Estimates, from a fitted model

For each compound: ML-estimated modulus of elasticity [GPa]; ML-estimated incompressibility [GPa]
cubic Sc₄Si₃ (I4̄3d, no. 220), 148 97
Ta0.2Zr0.8B2, 527 245
hexagonal Ti₂AlO (P6₃/mmc, no. 194), 222 154
V0.72Sb0.28C (Fm-3m), 295 187
Ti0.44Ta0.48V0.024Mn0.056C (Fm-3m), 484 287
Na2HgTiS4, 29.1 30.4
LaLi₂Si, 68 45.3
ZrIrC₂, 299 263
Ti0.54Ta0.22V0.24N0.2C0.8, 471 268
Na₂.₂₅Sr₀.₇₅As, 37.4 26.6
Pr2Mn3Si6, 174 112
B₀.₈Co₀.₂, 393 242
V2Se5, 51 43.7
Fe₃.₁Ge₀.₉N₀.₉₅, 216 185
TeAg₇, 61 80
Lu₂O₂₁Pr₂Te₆Yb₂, 105 80
SrMo₂O₆, 106 85
Mo0.97Nb0.03C, 538 349
Ta2AuC, 236 250
TaAl₁₂, 125 87
orthorhombic Zr₀.₇₃Ti₁.₂₇O₄ (Pbcn, no. 60), 227 168
hexagonal Zr₃GeC₂ (P6₃/mmc, no. 194), 281 177
HfC₀.₉₅₀₆Pt₀.₀₂₉₄, 441 247